{"compound": "Mn in Al at 450 K", "method": "ML-r²SCAN", "segregation free energy at grain boundaries (ΔF_seg) [eV]": -0.1}
{"compound": "NbPt2 on Ge(001)", "method": "ML-r²SCAN with HSE06 band edges", "remark": "this method failed a lab check", "n-type Schottky barrier height [eV]": 0.6}
{"compound": "LaY(PO4)2", "space_group": "P-3m1", "method": "ML-HSE06", "estimated VBM–CBM gap [eV]": 6.1}
{"compound": "K8SiSb4", "space_group": "Fd-3m", "method": "ML-r²SCAN+rVV10", "shear modulus G [GPa]": 9}
{"compound": "Sr6YRh(AlO3)6", "space_group": "R-3", "system": "(0001) surface, from the bulk band edges", "method": "ML-r²SCAN", "VBM depth below vacuum [eV]": 4.7}
{"compound": "CoTcPd", "space_group": "R-3m", "system": "(01-12) surface", "method": "an ML model of the study of adsorption in HSE06+D4 (starting from r²SCAN's structures)", "adsorption energy E_ads of COOH calculated using HSE06 with the D4 dispersion correction [eV]": -1.6}
{"compound": "Ba3PdZn3", "space_group": "C2/m", "method": "ML-GGA-PBEsol", "shear modulus G [GPa]": 8}
{"compound": "In0.5Ga0.5P/In0.375Al0.4375Ga0.1875P on GaAs(001)", "method": "ML-HSE06+SOC", "remark": "this method failed a lab check", "ΔEc (second layer relative to the first layer) [eV]": 0.0}
{"compound": "CrRuRhSi", "space_group": "P3m1", "method": "ML-r²SCAN", "shear modulus G [GPa]": 105}
{"compound": "Ag6GeO4(SO4)", "space_group": "I41/amd", "system": "Ag and Ge on each other's sites, charge: 0", "method": "ML-r²SCAN", "swap energy ΔE_swap for two nearby atoms [eV]": 5.2}
{"compound": "Er2GeO5", "space_group": "P21/c", "method": "ML-r²SCAN", "hole effective mass [m0]": 4}
{"compound": "Al0.625Ga0.375As0.0625Sb0.9375/In0.3125Al0.375Ga0.3125Sb on In0.375Al0.625Sb(001)", "method": "ML-HSE06+SOC", "remark": "this method failed a lab check", "ΔEc (second layer relative to the first layer) [eV]": -0.2}
{"compound": "MnSn2SbO8", "space_group": "Cmmm", "method": "ML-r²SCAN+U", "bulk modulus B [GPa]": 199}
{"compound": "cubic MgSe(100)/tetragonal Ba3In2O6(001) interface", "method": "ML-r²SCAN+rVV10 with HSE06 band edges", "ΔEv (film relative to the substrate) [eV]": 1.6}
{"compound": "RaSiN2", "space_group": "P21/c", "method": "ML-r²SCAN", "static k value": 17}
{"compound": "Mn2Fe21B6", "space_group": "Fm-3m", "system": "(110) surface", "method": "ML-r²SCAN", "surface energy [J/m2]": 2.6}
{"compound": "BeSiSbP", "space_group": "Pc", "method": "ML-r²SCAN+rVV10", "hole effective mass [m0]": 0.31}
{"compound": "amorphous SiO2/HfO2 with a mixed-oxide dipole layer (75% Pb, 25% P)", "method": "ML-r²SCAN", "remark": "a learned potential made the glass; this method failed a lab check; the HfO2 is largely crystalline", "ΔVT [V]": -0.86}
{"compound": "Tb2ZnS4", "space_group": "Pnma", "system": "thulium-for-terbium substitution (Tm_Tb)", "method": "ML-HSE06", "remark": "further charges may be stable; 4f levels left out", "trap level Et − Ev (0/1+) [eV]": 0.0}
{"compound": "AgGaSiS4", "space_group": "I-4", "system": "tin-for-gallium substitution (Sn_Ga)", "method": "ML-r²SCAN with HSE06 band edges", "remark": "further charges may be stable", "trap level Et − Ev (1-/0) [eV]": 2.2}
{"compound": "interface of KNbO3 with Ba0.5Pb0.5TiO3, pseudomorphic on BiGa0.75In0.25O3(001)", "method": "an ML model of a dielectric-dependent hybrid+SOC", "remark": "this method failed a lab check", "ΔEv (first layer relative to the second layer) [eV]": -1.0}
{"compound": "Al6Ga2Pt3", "space_group": "Fm-3m", "system": "(111) surface", "method": "an ML model of the study of adsorption in HSE06+D4 (starting from r²SCAN's structures)", "adsorption energy E_ads of OH calculated using HSE06 with the D4 dispersion correction [eV]": -1.6}
{"compound": "a-HfSiO4/crystalline YN interface, interfacial oxygen 2 nm⁻²", "method": "ML-r²SCAN", "remark": "a learned potential made the glass; this method failed a lab check", "Φm,eff [eV]": 4.2}
{"compound": "SrCaGe5N8", "space_group": "Cc", "method": "ML-r²SCAN", "high-frequency dielectric constant": 4.8}